Machine-learning estimates, not calculations

P63/mmc Sr(10-10) on Fm-3m Co(110) by ML-predicted r2SCAN+rVV10 => work of separation W_sep 2.42 J m⁻²
Pnma Pt3Ge2(100) on top of Pm-3n Mo3Si(110) by ML-predicted r2SCAN+rVV10 => work of separation W_sep 4.17 J m⁻²
C2/m TiO(201) on top of Fm-3m Al(100) by ML-predicted r2SCAN+rVV10 => work of separation W_sep 2.05 J m⁻²
Fm-3m ZrB12(100) on P4/nmm Ba2OTe(001) by ML-predicted r2SCAN+rVV10 (remark: this method failed a lab check: work of separation) => work of separation W_sep 1.09 J m⁻²
P6422 TaSi2(0001) on top of I4/mmm Sr4P2O(101) by ML-predicted r2SCAN+rVV10 (remark: this method failed a lab check: work of separation) => work of separation W_sep 1.46 J m⁻²
Ru(0001) on NbSi2(11−21) (C40 structure) by ML-predicted r2SCAN+rVV10 (remark: this method has passed no lab check, and failed one on pairs that react) => work of separation W_sep 5.11 J m⁻²
Pm-3m TaIr3(111) on Fm-3m Cu(111) by ML-predicted r2SCAN+rVV10 => work of separation W_sep 4.01 J m⁻²
Fm-3m Rb2S(110) on top of Pm-3m PbTiO3(110) by ML-predicted r2SCAN+rVV10 => work of separation W_sep 0.93 J m⁻²
P-43m Cu3NbS4(100) on top of P-31m SrSb2O6(10-12) by ML-predicted r2SCAN+rVV10 => work of separation W_sep 0.94 J m⁻²
P63mc AlN(10-10) on top of Pnma TcP3(100) by ML-predicted r2SCAN+rVV10 => work of separation W_sep 2.32 J m⁻²
P213 PdGa(100) on Pm-3m ScPt3(100) by ML-predicted r2SCAN+rVV10 => work of separation W_sep 3.32 J m⁻²
P63/mmc Ti2AlN(0001) on top of I4/mmm Ba2ZrO4(110) by ML-predicted r2SCAN+rVV10 (remark: this method failed a lab check: work of separation) => work of separation W_sep 1.86 J m⁻²
Ccce AuSn4(110) on top of I4/mcm V5Si3(100) by ML-predicted r2SCAN+rVV10 => work of separation W_sep 3.1 J m⁻²
P6/mmm NbB2(0001) on Pm-3m NiAl(110) by ML-predicted r2SCAN+rVV10 => work of separation W_sep 4.39 J m⁻²
Pm-3n V3Si(110) on top of Pnnm Ti2Se(100) by ML-predicted r2SCAN+rVV10 => work of separation W_sep 3.98 J m⁻²
Fd-3m Si(100) on top of F-43m AlAs(110) by ML-predicted r2SCAN+rVV10 => work of separation W_sep 1.57 J m⁻²
Fe(110) on HfO2(001) (tetragonal zirconia structure) by ML-predicted r2SCAN+rVV10 (remark: this method failed a lab check: a work of adhesion's change between two substrates) => work of separation W_sep 1.76 J m⁻²
P63/mmc Dy(10-10) on top of Pm-3m YAg(110) by ML-predicted r2SCAN+rVV10 => work of separation W_sep 1.9 J m⁻²
Cmcm ScGe(010) on top of Cmcm YSi(010) by ML-predicted r2SCAN+rVV10 => work of separation W_sep 1.6 J m⁻²
I4/mcm CuAl2(110) on top of I4/m Nb5Se4(110) by ML-predicted r2SCAN+rVV10 => work of separation W_sep 1.31 J m⁻²
Pm-3m HfRu(100) on top of Pm-3m ZrRu(100) by ML-predicted r2SCAN+rVV10 => work of separation W_sep 7.02 J m⁻²
Fm-3m VH2(111) on top of Fd-3m LuRh2(110) by ML-predicted r2SCAN+rVV10 => work of separation W_sep 3.06 J m⁻²
Cmcm CaAg(111) on top of Pm-3m SrMg(110) by ML-predicted r2SCAN+rVV10 => work of separation W_sep 1.1 J m⁻²
CoAl(110)–Ta2O5(111) (B-type pentoxide type) interface by ML-predicted r2SCAN+rVV10 (remark: this method failed a lab check: a work of adhesion's change between two substrates) => work of separation W_sep 1.29 J m⁻²
P-62m Pt2Ge(11-21) on P-6m2 TaN(11-20) by ML-predicted r2SCAN+rVV10 => work of separation W_sep 3.51 J m⁻²
I4/mcm RbN3(100) on R-3m RbSmO2(0001) by ML-predicted r2SCAN+rVV10 => work of separation W_sep 0.35 J m⁻²
Pnma ZrGe(001) on top of I41md NbAs(001) by ML-predicted r2SCAN+rVV10 => work of separation W_sep 3.55 J m⁻²
Pm-3m YZn(110) on top of Im-3m Li(111) by ML-predicted r2SCAN+rVV10 => work of separation W_sep 1.36 J m⁻²
R-3m Bi4Se3(0001) on top of Pm-3m HoHg(111) by ML-predicted r2SCAN+rVV10 => work of separation W_sep 2.52 J m⁻²
Pm-3n V3Si(100) on top of Fm-3m NbN(100) by ML-predicted r2SCAN+rVV10 => work of separation W_sep 2.96 J m⁻²
Ga(010) on TaC(110) (rock salt structure) by ML-predicted r2SCAN+rVV10 (remark: this method has passed no lab check, and failed one on pairs that react) => work of separation W_sep 3.02 J m⁻²
P4/mmm NbIr(101) on P42/mnm TiO2(110) by ML-predicted r2SCAN+rVV10 (remark: this method failed a lab check: work of separation) => work of separation W_sep 2.27 J m⁻²